Estimates from a network trained on simulations

- CuCr2GeO6 [R3]: ML-r²SCAN+U and HSE06 high-frequency dielectric constant 5.15
- CuU3O10 [P-1]: ML-r²SCAN+U and HSE06 high-frequency dielectric constant 4.40
- Mg3Al4ZnCu4Te12 [P63/mmc]: ML-HSE06 high-frequency dielectric constant 7.41
- triclinic SmMoO4Br [No. 2]: ML-r²SCAN high-frequency dielectric constant 3.68
- monoclinic RbSrPS4 [No. 11]: ML-r²SCAN r2SCAN electronic dielectric constant 3.79
- cubic Ra2SrTeO6 [No. 225]: ML-r²SCAN r2SCAN electronic dielectric constant 3.67
- MgZn2Al2Te6 [C2]: ML-r²SCAN high-frequency dielectric constant 6.86
- triclinic Ti3BrCl7 [No. 1]: ML-HSE06 high-frequency dielectric constant 3.70
- triclinic (O2)RaCl5 [No. 1]: ML-HSE06 high-frequency dielectric constant 3.15
- monoclinic CsBiMgTe3 [No. 11]: ML-r²SCAN r2SCAN electronic dielectric constant 7.26
- La3YTe6 [Pnnm]: ML-r²SCAN r2SCAN electronic dielectric constant 10.0
- triclinic (NH4)2SnP4O13 [No. 2]: ML-r²SCAN r2SCAN electronic dielectric constant 2.48